Estimates for ideal, clean interfaces

With surrogate r²SCAN+rVV10, we obtain for CaCrO₄(101) [I4₁/amd] covered by AuSn(10-10) [P6₃/mmc] (remark: this method failed a lab check: work of separation) a work of separation per unit area of 0.63 J/m2.
Calculations on MoS₂(0001) [P6₃/mmc] covered by CuAu₃(100) [Pm-3m] with surrogate r²SCAN+rVV10 (remark: this method failed a lab check: work of separation) yield a work of separation per unit area of 0.97 J/m2.
With surrogate r²SCAN+rVV10, we obtain for HfO₂(110) [Pca2₁] covered by RbTbS₂(10-14) [R-3m] a work of separation per unit area of 1.1 J/m2.
With surrogate r²SCAN+rVV10, we obtain for SrPd₂(100) [Fd-3m] covered by Co(10-10) [P6₃/mmc] a work of separation per unit area of 2.55 J/m2.
Calculations on Fm-3m CoSi2(110) on P63/mmc VP(10-10) with surrogate r²SCAN+rVV10 yield a work of separation per unit area of 2.93 J/m2.
Calculations on Pmc21 AlGaN2(010) [wurtzite (10-10)] on P63/mmc K3Bi(0001) with surrogate r²SCAN+rVV10 yield a work of separation per unit area of 1.1 J/m2.
Calculations on K₂SnCl₆(100) [Fm-3m] covered by InNbO₄(010) [P2/c] with surrogate r²SCAN+rVV10 yield a work of separation per unit area of 0.4 J/m2.
With surrogate r²SCAN+rVV10, we obtain for Fm-3m NiSi2(111) on I4/mcm Hf2Si(001) a work of separation per unit area of 3.76 J/m2.
Calculations on Pnma SrCO3(101) on R-3c Ga2O3(01-12) with surrogate r²SCAN+rVV10 yield a work of separation per unit area of 1.06 J/m2.
With surrogate r²SCAN+rVV10, we obtain for Pb(111) bonded to NiSi₂(110) (remark: this method has passed no lab check, and failed one on pairs that react) an interface separation energy of 1.21 J/m2.
Calculations on Pa-3 CuS2(100) on Fd-3m LaPt2(110) with surrogate r²SCAN+rVV10 yield a work of separation per unit area of 2.15 J/m2.
Calculations on Mo(110) bonded to OsB₂(110) with surrogate r²SCAN+rVV10 (remark: this method has passed no lab check, and failed one on pairs that react) yield an interface separation energy of 5.02 J/m2.
With surrogate r²SCAN+rVV10, we obtain for CoGa(110) [Pm-3m] covered by MgAu(110) [Pm-3m] a work of separation per unit area of 2.41 J/m2.
With surrogate r²SCAN+rVV10, we obtain for P63mc CdS(0001)A on R-3 ZnGeO3(0001) a work of separation per unit area of 0.63 J/m2.
With surrogate r²SCAN+rVV10, we obtain for Bi₂Te₃(0001) [R-3m] covered by Nb₅N₆(0001) [P6₃/mcm] (remark: this method failed a lab check: work of separation) a work of separation per unit area of 1.46 J/m2.
Calculations on ScSi(010) [Cmcm] covered by NbGa₃(001) [I4/mmm] with surrogate r²SCAN+rVV10 yield a work of separation per unit area of 2.31 J/m2.
With surrogate r²SCAN+rVV10, we obtain for WSi₂(110) [I4/mmm] covered by HfW₂(111) [Fd-3m] a work of separation per unit area of 5.09 J/m2.
With surrogate r²SCAN+rVV10, we obtain for P21/m NbSe3(001) on C2/m Ni3Sn4(20-1) a work of separation per unit area of 0.94 J/m2.
With surrogate r²SCAN+rVV10, we obtain for K(110) on GaN(11−20) (wurtzite structure) (remark: this method failed its lab check) an interface separation energy of 0.81 J/m2.
Calculations on CaHCl(001) [P4/nmm] covered by Bi(0001) [R-3m] with surrogate r²SCAN+rVV10 (remark: this method failed a lab check: work of separation) yield a work of separation per unit area of 0.24 J/m2.
Calculations on Pm-3m LaMg(110) on P42/mnm MoO2(100) with surrogate r²SCAN+rVV10 yield a work of separation per unit area of 2.71 J/m2.
Calculations on P21/c NdSe2(10-2) on Pm-3m CsBr(110) with surrogate r²SCAN+rVV10 yield a work of separation per unit area of 0.39 J/m2.
Calculations on SiB₃(110) [Imma] covered by ScAl₃(110) [Pm-3m] with surrogate r²SCAN+rVV10 (remark: this method failed a lab check: work of separation) yield a work of separation per unit area of 2.74 J/m2.
With surrogate r²SCAN+rVV10, we obtain for Ir(111) [Fm-3m] covered by Nb₅Si₃(100) [I4/mcm] a work of separation per unit area of 4.92 J/m2.